Machine-learning estimates, not calculations

- rhombohedral LaAlO3, beryllium atom occupying an aluminum site next to gallium in place of one oxygen atom: surrogate HSE06 binding energy (attraction positive) for Be_Al(-1) + Ga_O(-2) → Be_Al–Ga_O(-3) 0.03 eV
- cuprite Cu2O, As on Cu's site next to K on Cu's site: surrogate HSE06 energy lowering upon pairing, As_Cu(0) + K_Cu(0) → As_Cu–K_Cu(0) 0.28 eV
- low quartz (silicon dioxide), defect pair of interstitial Cu and interstitial vanadium: ML-predicted HSE06 binding energy (positive if they attract) (between neutral defects) 2.79 eV
- α-Al2O3, complex of Li at an Al site and a V_O vacancy: estimated HSE06 pair binding energy (Li_Al(-1) + v_O(+2) → Li_Al–v_O(+1)) 1.91 eV
- bulk hexagonal BN, nearest-neighbor pair of a Cr atom at an interstitial site and C at a B site: ML-predicted HSE06 binding energy of the +1 complex 1.36 eV
- C-type Sc2O3, complex of substitutional Cu on the Sc sublattice and F in place of one O atom: ML-estimated HSE06 binding energy (positive if they attract) (Cu_Sc(-1) + F_O(+1) → Cu_Sc–F_O(0)) 0.78 eV
- 2H-WSe2, As_Se-As_W pair: ML-predicted HSE06 binding energy of the complex formed via As_Se(-1) + As_W(0) → As_Se–As_W(-1) 0.11 eV
- crystalline InGaZnO4, with Ga and Zn ordered in rows, nearest-neighbour pair of substitutional Fe on the Zn site and Ta occupying one Ga site: ML-HSE06 binding energy (positive if they attract) (Fermi level at the conduction band's bottom) 0.2 eV
- β-Ga2O3, complex of an Al atom occupying a Ga site and B on the Ga site: estimated HSE06 binding energy of the complex formed via Al_Ga(0) + B_Ga(0) → Al_Ga–B_Ga(0) 0.01 eV
- baddeleyite (ZrO2), F_O-N_i pair: ML-estimated HSE06 fixed-charge binding energy (q = -2) 0.97 eV
- 4H-SiC [P63mc], interstitial Cu next to interstitial O: ML-estimated HSE06 charge-neutral pair binding energy 0.89 eV
- zinc-blende InP, N occupying one P site and a single Sb atom replacing In on neighbouring sites: surrogate HSE06 neutral-state association energy 0.47 eV